Q: What does ML-DFT (r2SCAN) give for cubic Y2B3 [I-43d]?
A: The estimated bandgap energy is 0.00 eV.

Task: estimate the ML-HSE06 with spin-orbit coupling where it matters, averaged at 300 K, over all directions result for tetragonal ThGeN2Te [I-4m2].
Answer: direction-averaged hole mass from HSE06 0.48 m0

Q: What does ML-r2SCAN+rVV10 give for orthorhombic BiY4P2 [Cmcm]?
A: The ħω_p is 2.07 eV.

Task: estimate the ML-DFT (r2SCAN) result for the (211) facet of cubic AlFe7 [Im-3m].
Answer: vacuum work function 4.12 eV

Task: estimate the ML-r2SCAN+rVV10 result for non-crystalline Sc24Te76 (remark: a learned potential made the glass).
Answer: density 5.15 g cm⁻³

Task: estimate the ML-r2SCAN, quasi-harmonic to first order result for In2B3 [P-3m1].
Answer: r2SCAN-calculated average linear thermal expansivity at T = 300 K 12.9 ppm/K

Task: estimate the ML-r2SCAN+rVV10 result for Pm-3m VIr3(100) deposited on Cmce Ba2PdF6(100) (remark: this method failed a lab check).
Answer: separation work 1.59 J/m2

Task: estimate the ML-DFT (r2SCAN) result for orthorhombic Co6Fe5Hf2Si4B3 [Ibam].
Answer: intrinsic resistivity at 300 K 82 μΩ cm

Task: estimate the ML-DFT (r2SCAN) result for Y2P2O7F2 [P-3] (remark: without LO-TO splitting).
Answer: highest phonon wavenumber at q = 0 (without LO–TO splitting) 1152 cm^-1

Q: What does ML-DFT (r2SCAN) give for YB12 on GaAs(110)?
A: The energy per unit interface area is 1.68 J/m2.

Q: What does ML-DFT (r2SCAN) give for orthorhombic Nb9Hf5Rb6N20 [Cmmm]?
A: The intrinsic resistivity at 300 K is 77 μΩ cm.

Task: estimate the ML-r2SCAN+rVV10 result for monoclinic ordered PbI1.5Cl0.5 [C2/m].
Answer: formation enthalpy -0.86 eV atom⁻¹

Task: estimate the ML-DFT (r2SCAN) result for the (211) facet of cubic ReZr [Pm-3m].
Answer: vacuum work function 3.71 eV

Q: What does ML-r2SCAN+U give for monoclinic NiTiP2O8 [P21/c]?
A: The G is 63 GPa.

Q: What does ML-r2SCAN+rVV10 give for tetragonal Au3MgBa2As4 [P-4m2]?
A: The formation enthalpy is -0.76 eV atom⁻¹.

Task: estimate the ML-DFT (r2SCAN) result for the aluminum–platinum anti-site defect pair in cubic PtAl7 [Fm-3m] (charge: 0).
Answer: formation energy of a close antisite pair 0.99 eV